Surrogate-model predictions

According to estimated r²SCAN+rVV10, BaAu₂P₄ (011)/tin diselenide (0001) has a work per unit area to separate the interface into two free surfaces of 0.48 J/m².

According to estimated r²SCAN+rVV10, tantalum disilicide (0001)/PrHg (111) has a work per unit area to separate the interface into two free surfaces of 2.44 J/m².

According to estimated r²SCAN+rVV10, trititanium aluminide (0001)/barium telluride (100) (remark: this method failed a lab check: work of separation) has a work per unit area to separate the interface into two free surfaces of 1.27 J/m².

According to estimated r²SCAN+rVV10, P-3m1 Hf2N2S(0001) on Fm-3m CaTe(100) has a work per unit area to separate the interface into two free surfaces of 0.55 J/m².

According to estimated r²SCAN+rVV10, magnesium (0001)/hafnium oxide (101) (tetragonal zirconia structure) (remark: this method failed a lab check: a work of adhesion's change between two substrates) has a reversible work per unit area to separate the interface into two free surfaces of 0.64 J/m².

At the estimated r²SCAN+rVV10 level, nickel (001)/molybdenum dioxide (100) (tugarinovite structure) (remark: this method has passed no lab check, and failed one on pairs that react) shows a reversible work per unit area to separate the interface into two free surfaces of 2.3 J/m².

According to estimated r²SCAN+rVV10, cubic hafnium oxide (111)/Cs₂HgO₂ (001) has a work per unit area to separate the interface into two free surfaces of 0.3 J/m².

According to estimated r²SCAN+rVV10, Fm-3m HoAs(100) on Ccce AuSn4(010) has a work per unit area to separate the interface into two free surfaces of 0.97 J/m².